Surrogate-model predictions

formula  theory  remark  W_sep [J/m^2]
Pm-3m YAg (110)/I4/mmm Gd2BiO2 (101) interface  ML-r2SCAN+rVV10  -  1.95
R-3m RbHoO2 (0001)/R-3m MgAl2Se4 (0001) interface  ML-r2SCAN+rVV10  -  0.2
Fm-3m Rb2O (111)/Cmc2_1 Cs2Se3 (110) interface  ML-r2SCAN+rVV10  -  0.28
Fm-3m Fe3Al (100)/P6_3/mcm Sc5Ge3 (0001) interface  ML-r2SCAN+rVV10  -  3.03
Pm-3m ScPt (110)/P6_3/mmc Tc (10-10) interface  ML-r2SCAN+rVV10  -  3.74
Ga (010)/TaN-terminated TaN (10−11) (tungsten carbide structure) interface  ML-r2SCAN+rVV10  this method has passed no lab check, and failed one on pairs that react  2.36
P63/mmc Ho(10-10) on P-31m Ta2N(11-2-1)  ML-r2SCAN+rVV10  -  3.42
C2/m TaSb2 (001)/P6/mmm YSi2 (11-20) interface  ML-r2SCAN+rVV10  -  2.21